Crystal	Theory	Remark	ρ [g/cm^3]
amorphous (La2O3)0.379(ZrO2)0.524(SiO2)0.097	ML-r2SCAN+rVV10	a learned potential made the glass	5.76
amorphous (SnO2)0.412(ZnO)0.412(Ga2O3)0.088(Al2O3)0.088	ML-r2SCAN+rVV10	a learned potential made the glass	5.67
amorphous Ca57As6S37	ML-r2SCAN+rVV10	a learned potential made the glass	2.71
amorphous Sn59Ge21Co11Hf9 oxide	ML-r2SCAN+rVV10	a learned potential made the glass	6.31
amorphous Hf78Ti12Al10 oxide	ML-r2SCAN+rVV10	a learned potential made the glass	8.41
amorphous Si0.78Zr0.22O1.063N0.624	ML-r2SCAN+rVV10	a learned potential made the glass	3.27
Fe73Ta13Ni9W5 glass	ML-DFT (r2SCAN)	a learned potential made the glass	10.25
amorphous Co49B46Si5	ML-DFT (r2SCAN)	a learned potential made the glass	7.12
amorphous (SnO2)0.43(TiO2)0.34(ZnO)0.23	ML-r2SCAN+rVV10	a learned potential made the glass	5.58
amorphous Ti65In28W7 oxide	ML-r2SCAN+rVV10	a learned potential made the glass	5.06
amorphous (GeO2)0.806(TiO2)0.102(SiO2)0.071(Nb2O5)0.02	ML-r2SCAN+rVV10	a learned potential made the glass	3.51
amorphous Ag20Si53Sb3Se24	ML-r2SCAN+rVV10	a learned potential made the glass	4.72
amorphous Hf74Sr26 oxynitride with 27% N	ML-r2SCAN+rVV10	a learned potential made the glass	8.21
amorphous Ge0.81Nb0.13Y0.06O0.934N0.734	ML-r2SCAN+rVV10	a learned potential made the glass	4.70
Co75Sc14Nb11 glass	ML-DFT (r2SCAN)	a learned potential made the glass	7.68
amorphous Si0.65La0.24Zn0.11O0.979N0.527	ML-r2SCAN+rVV10	a learned potential made the glass	4.05
Co66Zr5B8P21 glass	ML-DFT (r2SCAN)	a learned potential made the glass	7.69
amorphous Ga45Sn5Se50	ML-r2SCAN+rVV10	a learned potential made the glass	4.99
amorphous (Ta2O5)0.417(Al2O3)0.322(HfO2)0.261	ML-r2SCAN+rVV10	a learned potential made the glass	6.72
amorphous Hf0.76Mg0.24O1.369N0.261	ML-r2SCAN+rVV10	a learned potential made the glass	8.58
amorphous Ni52Lu48 oxide	ML-r2SCAN+rVV10	a learned potential made the glass	8.18
amorphous Ga43Zn39Sn10In8 oxide	ML-r2SCAN+rVV10	a learned potential made the glass	5.68
amorphous Ta66Ga34 oxide	ML-r2SCAN+rVV10	a learned potential made the glass	6.80
amorphous (SiO2)0.696(Al2O3)0.168(P2O5)0.075(MgO)0.062	ML-r2SCAN+rVV10	a learned potential made the glass	2.39